CaCu9Ge2 in I41/amd, (101) surface
functional: an ML model of the study of adsorption in HSE06+D4 (starting from r2SCAN's structures)
F adsorption energy (HSE06+D4): -1.67 eV

monoclinic C4Cu2Ge2O5Ru in P21/c, (001)-oriented surface
functional: an ML model of the study of adsorption in HSE06+D4 (starting from r2SCAN's structures)
energy of adsorption of CO from the D4-corrected HSE06 hybrid functional: -0.61 eV

Rh5Zn3 in Pbam, (100) surface
functional: ML-RPBE
ΔE_ads(OH) at the RPBE level: 0.28 eV

monoclinic Ni5Sc4Ti in C2/m, (112)-oriented surface
functional: ML-r²SCAN
ΔE_ads(NH3) at the r²SCAN level: -1.11 eV

monoclinic Ga2NNi in C2/m, (110)-oriented surface
functional: ML-r²SCAN
energy of oxygen adsorption with the regularized-restored SCAN (r²SCAN) functional: 0.23 eV

rhombohedral NpSn2 in R-3, (01-12)-oriented surface
functional: ML-RPBE
ΔE_ads(OH) at the RPBE level: -1.02 eV

PtBi in P63/mmc, (10-11) surface
functional: an ML model of the study of adsorption in HSE06+D4 (starting from r2SCAN's structures)
energy of adsorption of CO from the D4-corrected HSE06 hybrid functional: -1.22 eV

orthorhombic HfPtSi in Pnma, (110)-oriented surface
functional: an ML model of the study of adsorption in HSE06+D4 (starting from r2SCAN's structures)
H adsorption energy (HSE06+D4): -0.82 eV

tetragonal GeLu4Se3 in I4/mmm, (101)-oriented surface
functional: ML-RPBE
RPBE adsorption energy of H: -0.07 eV

RbNb3O8 in Pnma, (001) surface
functional: an ML model of the study of adsorption in HSE06 (starting from r2SCAN's structures)
HSE06 adsorption energy of OH: 2.50 eV

tetragonal Co3Pd5 in P4/mmm, (211)-oriented surface
functional: an ML model of the study of adsorption in HSE06+D4 (starting from r2SCAN's structures)
O adsorption energy (HSE06+D4): 0.32 eV

orthorhombic Au3Co in Pmmn, (031)-oriented surface
functional: ML-RPBE
RPBE adsorption energy of N: 1.27 eV

Ti3O7 in Pccm, (102) surface
functional: ML-r²SCAN
energy of hydrogen adsorption with the regularized-restored SCAN (r²SCAN) functional: -0.99 eV

rhombohedral LaPd4Sn2Y in R-3m, (01-12)-oriented surface
functional: ML-RPBE
RPBE adsorption energy of O: -1.46 eV

hexagonal Ga2InLa3 in P63/mmc, (0001)-oriented surface
functional: an ML model of the study of adsorption in HSE06+D4 (starting from r2SCAN's structures)
O adsorption energy (HSE06+D4): -2.57 eV

MgGa in Pm-3m, (321) surface
functional: ML-RPBE
ΔE_ads(CO) at the RPBE level: -0.28 eV

cubic As6Mg5Rh6 in Im-3m, (111)-oriented surface
functional: ML-r²SCAN
ΔE_ads(CO) at the r²SCAN level: -1.68 eV

orthorhombic O14Sr5W3 in Aea2, (100)-oriented surface
functional: ML-r²SCAN
energy of nitrogen adsorption with the regularized-restored SCAN (r²SCAN) functional: 2.39 eV

tetragonal AgAl2Mn in P4/mmm, (102)-oriented surface
functional: ML-RPBE
RPBE adsorption energy of O: -1.02 eV

tetragonal Mn4Si7Ta4 in I4/mmm, (100)-oriented surface
functional: ML-r²SCAN
energy of hydrogen adsorption with the regularized-restored SCAN (r²SCAN) functional: -1.03 eV

tetragonal Ca6Nb4Rb in P4/mmm, (001)-oriented surface
functional: ML-RPBE
RPBE adsorption energy of H: -0.44 eV

kagome-staircase Ni3O8V2, (110)-oriented surface
functional: ML-r²SCAN
energy of hydrogen adsorption with the regularized-restored SCAN (r²SCAN) functional: -0.20 eV

rhombohedral GeSbSi in R-3m, (01-12)-oriented surface
functional: an ML model of the study of adsorption in HSE06+D4 (starting from r2SCAN's structures)
energy of adsorption of CO from the D4-corrected HSE06 hybrid functional: -0.72 eV

tetragonal Ag2CdSnTe4 in I-42m, (001)-oriented surface
functional: an ML model of the study of adsorption in HSE06+D4 (starting from r2SCAN+rVV10's structures)
energy of adsorption of CO from the D4-corrected HSE06 hybrid functional: -0.21 eV